Surrogate-model predictions

When a Fe(100)/SiSe2(010) stack is calculated with ML-estimated r2SCAN+rVV10 (remark: this method failed a lab check: work of separation), the work of separation W_sep is 1.88 J/m2. We ran ML-estimated r2SCAN+rVV10 on a Nb3Al2C(100)/Sc3InN(100) stack and found that its work of separation W_sep is 3.43 J/m2. We ran ML-estimated r2SCAN+rVV10 on a Nb5Se4(100)/Ba3As14(010) stack (remark: this method failed a lab check: work of separation) and found that its work of separation W_sep is 0.89 J/m2. We ran ML-estimated r2SCAN+rVV10 on R32 Ni3Se2(01-12) on I4/mcm W5Si3(110) and found that its work of separation W_sep is 2.36 J/m2. When Fm-3m SnF3(100) on I4/mmm Rb2CaH4(001) is calculated with ML-estimated r2SCAN+rVV10, the work of separation W_sep is 0.88 J/m2. We ran ML-estimated r2SCAN+rVV10 on an Al4C3(0001)/RbF(100) stack and found that its work of separation W_sep is 0.53 J/m2. When a TiRu(111)/Cd(0001) stack is calculated with ML-estimated r2SCAN+rVV10, the work of separation W_sep is 2.75 J/m2. When a ZrRh3(100)/NiSb2(101) stack is calculated with ML-estimated r2SCAN+rVV10, the work of separation W_sep is 3.29 J/m2. When P63/mcm Ta5N6(10-10) on Pnma NiGe(001) is calculated with ML-estimated r2SCAN+rVV10, the work of separation W_sep is 2.85 J/m2. When a CoGe2(110)/ZnCN2(110) stack is calculated with ML-estimated r2SCAN+rVV10 (remark: this method failed a lab check: work of separation), the work of separation W_sep is 0.84 J/m2. When a WSi2(110)/Ba2NF(10-14) stack is calculated with ML-estimated r2SCAN+rVV10 (remark: this method failed a lab check: work of separation), the work of separation W_sep is 1.56 J/m2. We ran ML-estimated r2SCAN+rVV10 on a FeNi(001)/ScNbO4(110) stack (remark: this method failed a lab check: work of separation) and found that its work of separation W_sep is 1.67 J/m2. We ran ML-estimated r2SCAN+rVV10 on a ZrMo2(111)/K2S(111) stack (remark: this method failed a lab check: work of separation) and found that its work of separation W_sep is 1.31 J/m2. We ran ML-estimated r2SCAN+rVV10 on a ZrW2(110)/Nb3Te(110) stack and found that its work of separation W_sep is 7 J/m2. We ran ML-estimated r2SCAN+rVV10 on a Na(110)/BAs(111)B stack (remark: this method failed a lab check: work of separation) and found that its work of separation W_sep is 1.65 J/m2. We ran ML-estimated r2SCAN+rVV10 on Cmcm YGe3(010) on P63/mmc Ru(10-10) and found that its work of separation W_sep is 4.71 J/m2. When an YF3(010)/InGaSb2(112) [zincblende (110)] stack is calculated with ML-estimated r2SCAN+rVV10, the work of separation W_sep is 0.3 J/m2. When a W2C(101)/SrZn2As2(0001) stack is calculated with ML-estimated r2SCAN+rVV10 (remark: this method failed a lab check: work of separation), the work of separation W_sep is 2.33 J/m2. When P-31m Ta2N(10-10) on P63/mmc Na3Sb(10-10) is calculated with ML-estimated r2SCAN+rVV10 (remark: this method failed a lab check: work of separation), the work of separation W_sep is 1.24 J/m2. We ran ML-estimated r2SCAN+rVV10 on a NbPd3(101)/ScPdSb(110) stack (remark: this method failed a lab check: work of separation) and found that its work of separation W_sep is 2.85 J/m2. When Fm-3m Co2MnSi(110) on P63/mmc Zr(0001) is calculated with ML-estimated r2SCAN+rVV10, the work of separation W_sep is 4.26 J/m2. We ran ML-estimated r2SCAN+rVV10 on a Zr2Ni(101)/ScS(100) stack and found that its work of separation W_sep is 1.72 J/m2. When a Ti2O(0001)/Ta3B2(100) stack is calculated with ML-estimated r2SCAN+rVV10, the work of separation W_sep is 4.86 J/m2. We ran ML-estimated r2SCAN+rVV10 on a Fe2B(101)/Fe(110) stack and found that its work of separation W_sep is 4.54 J/m2. We ran ML-estimated r2SCAN+rVV10 on Fd-3m HfW2(100) on Pnma Sr2Sn(001) (remark: this method failed a lab check: work of separation) and found that its work of separation W_sep is 2.12 J/m2. We ran ML-estimated r2SCAN+rVV10 on a hexagonal MoTe2(0001)/B6P(0001) stack and found that its work of separation W_sep is 0.8 J/m2. We ran ML-estimated r2SCAN+rVV10 on a NaTmS2(0001)/TaVO5(010) stack and found that its work of separation W_sep is 0.56 J/m2. When R-3 ZnSnF6(01-12) on Pnma LaFeO3(110) is calculated with ML-estimated r2SCAN+rVV10, the work of separation W_sep is 1.08 J/m2. When a FePt(001)/VRh3(110) stack is calculated with ML-estimated r2SCAN+rVV10, the work of separation W_sep is 5.3 J/m2. We ran ML-estimated r2SCAN+rVV10 on an YMg(110)/ScAuSn(100) stack (remark: this method failed a lab check: work of separation) and found that its work of separation W_sep is 2.05 J/m2. When a CaCrO4(100)/t-ZrO2(101) stack is calculated with ML-estimated r2SCAN+rVV10, the work of separation W_sep is 1.09 J/m2. When a LaOBr(001)/PbS(100) stack is calculated with ML-estimated r2SCAN+rVV10, the work of separation W_sep is 0.39 J/m2.